The numbers that follow are not calculations or measurements: all are machine-learned estimates of what the specified method would give. Some random noise has been added.

For an overlayer of Ag(111) on rutile-type OsO2(101) with B at 9.2 atoms per nm² at the buried interface (remark: not checked against measurements), we find the surrogate r2SCAN work of separation (relaxed separated slabs minus the joined interface, per unit area, with the impurity on its preferred side) to be about 1.1 J/m².
Going by surrogate r2SCAN+rVV10, the relaxed film-substrate work of separation for the interface between NiAl(110) and TaN(110) (rock salt structure) containing Mn at 0.43 monolayer coverage (remark: this method has passed no lab check, and failed one on pairs that react) should be 4.3 J/m2.
If surrogate r2SCAN is used for a layer of Mg(0001) on a substrate of FeB-type TiB(210) with 3.8e14 atoms/cm² of O sandwiched between them (remark: not checked against measurements), the resulting relaxed work of separation (impurity left on the energetically preferred surface) is 1.4 J/m².
Method: surrogate r2SCAN; property: relaxed separation energy per unit area; structure: Ti-ended Mn5Si3-type Ti5Si3(0001) covered first with 0.67 ML of N and then with Ta(110) (remark: not checked against measurements); value: about 2.8 J/m2.
In the case of Ta(110) deposited over F at a dose of 4.6e14 cm^-2 on β-gallia-type Al2O3(100) (remark: not checked against measurements), the impurity-modified work of separation from surrogate r2SCAN is 0.1 J/m2.
At the surrogate r2SCAN+rVV10 level, the separation energy per unit area (after relaxation, impurity kept on the side that minimizes the energy) for the TiAl(101)/TaN-ended ε-Fe2N-type Ta2N(11-21) interface after the addition of 5.9 S atoms per square nanometre (remark: this method has passed no lab check, and failed one on pairs that react) is about 1.3 J/m².
With the surrogate r2SCAN+rVV10 functional, the relaxed separation work (lower of the values for leaving the impurity on the film or on the substrate) for the Co(0001)/X2 oxyorthosilicate-type Y2SiO5(-111) interface after the addition of O at 11.9 atoms per nm² (remark: this method failed a lab check: a work of adhesion's change between two substrates) works out to 1.0 J/m2.
For the CuZn(110)/wurtzite-type GaN(10-10) interface after the addition of an amount of Cl equivalent to 0.19 ML (remark: not checked against measurements), surrogate r2SCAN gives the work of separation after relaxation as 0.78 J/m².
What does surrogate r2SCAN give for the relaxed work of adhesion of the Ru(0001)-on-rock salt-type MgO(001) interface carrying 5.7 F atoms per square nanometre (remark: not checked against measurements)? 0.9 J/m².
Estimated work of adhesion (energy per area to part the interface into relaxed surfaces, leaving the impurity where the energy is lower) for an interface holding 1/4 ML of S between Be(0001) and B-ended aluminium diboride-type NbB2(0001) (remark: this method has passed no lab check, and failed one on pairs that react) (surrogate r2SCAN+rVV10): about 0.51 J/m2.
The surrogate r2SCAN result for the relaxed separation energy per unit area of an interface holding an amount of F equivalent to 3/4 ML between Au(111) and YOF(0001) (rhombohedral oxyfluoride structure) (remark: not checked against measurements) is 0.8 J/m².
Evaluating the work of separation (relaxed separated slabs minus the joined interface, per unit area, with the impurity on its preferred side) for the Pt(001)/ZrO2(001) (tetragonal zirconia structure) interface after the addition of 1.5e14 O atoms per square centimetre (remark: not checked against measurements) with surrogate r2SCAN gives 0.9 J/m².
The value we adopt for the surrogate r2SCAN separation energy per unit area (after relaxation, impurity kept on the side that minimizes the energy) of an interface holding 11.8 atoms/nm² of C between La(111) and Hf-ended HfB2(0001) (aluminium diboride structure) (remark: not checked against measurements) is 3.80 J/m².
If surrogate r2SCAN is used for the interface between W(110) and TiSi-ended Ti5Si3(10-11) (Mn5Si3 structure) containing O at a coverage of 0.89 ML (remark: not checked against measurements), the resulting relaxed separation work (lower of the values for leaving the impurity on the film or on the substrate) is about 0.9 J/m².
For Rh(001) on monazite-type LaPO4(010) with 9.3e14 H atoms per square centimetre where the two meet (remark: this method failed a lab check: a work of adhesion's change between two substrates), the relaxed separation energy per unit area at the surrogate r2SCAN+rVV10 level of theory is 0.72 J/m2.
